Estimated by a model fitted to DFT

α-quartz SiO2 in P3221, Zn on Si's site next to interstitial Fe by surrogate HSE06 (remark: shallow levels aren't counted) → ε(+2/+1) referenced to the valence band edge 0.09 eV
bulk 2H-WSe2, complex of F replacing a Se atom and interstitial Ni by estimated HSE06 (remark: shallow levels aren't counted) → transition level for +2/+1 relative to the VBM 0.22 eV
α-Al2O3, Se_O-Fe_i complex by surrogate HSE06 (remark: shallow levels aren't counted) → position of the +3/+2 level above the VBM 1.57 eV
rutile GeO2, H_i interstitial beside Ta at a Ge site by estimated HSE06 (remark: shallow levels aren't counted) → transition level above valence band (+2/0) 3.56 eV
orthorhombic Si2N2O, titanium substituting for silicon beside chlorine replacing a nitrogen atom by estimated HSE06 (remark: shallow levels aren't counted) → ε(0/-1) above the valence band maximum 4.84 eV
cubic GaAs, Na on Ga's site next to Na on Ga's site by ML-estimated HSE06 (remark: shallow levels aren't counted) → thermodynamic charge transition level (-1/-2) from the valence band 0.43 eV
wurtzite AlN, Ti on Al's site next to interstitial Be by surrogate HSE06 (remark: shallow levels aren't counted) → E(+3/+2) − E_VBM 2.03 eV
bixbyite In2O3, boron on the indium site next to hafnium in place of one indium atom by ML-HSE06 (remark: shallow levels aren't counted) → ε(+2/+1) above the valence band maximum 0.41 eV